ML estimates (not calculations)

ML-HSE06 run on Tm3ScS6 (space group Ia-3) finished: electronic permittivity = 5.44
ML-r²SCAN run on AlGeAs (space group R-3m) finished: electronic permittivity by r2SCAN = 10.9
ML-HSE06 run on orthorhombic AgLaBaTe3 (space group Cmcm) finished: electronic permittivity = 7.31
ML-HSE06 run on Zr2Al2Se3S6 (space group P-6m2) finished: electronic permittivity = 6.29
ML-r²SCAN run on CaCd2ZnO4 (space group I-42m) finished: electronic permittivity by r2SCAN = 4.35
ML-HSE06 run on cubic FrCl (space group Pm-3m) finished: electronic permittivity = 2.87
ML-r²SCAN run on monoclinic IrCaF6 (space group C2/m) finished: electronic permittivity by r2SCAN = 2.45
ML-HSE06 run on monoclinic NiNa2O2 (space group P21) finished: electronic permittivity = 3.25
ML-HSE06 run on monoclinic Sc2O5Se (space group P21/c) finished: electronic permittivity = 3.54
ML-r²SCAN run on monoclinic Tb14Ca3Se24 (space group C2) finished: electronic permittivity = 6.65
ML-r²SCAN and r²SCAN+rVV10 run on orthorhombic Bi8CuCa8K7 (space group Pnma) finished: electronic permittivity = 7.91
ML-r²SCAN run on CsCuSeS3 (space group P213) finished: electronic permittivity = 4.43
ML-r²SCAN run on trigonal CrTlTeO6 (space group P-31c) finished: electronic permittivity = 5.62
ML-r²SCAN and HSE06 run on tetragonal MoO5As (space group P4/n) finished: electronic permittivity = 3.96
ML-r²SCAN run on triclinic Ge3MoO9 (space group P1) finished: electronic permittivity by r2SCAN = 3.42
ML-HSE06 run on monoclinic ZrLi2O3 (space group C2/m) finished: electronic permittivity = 3.59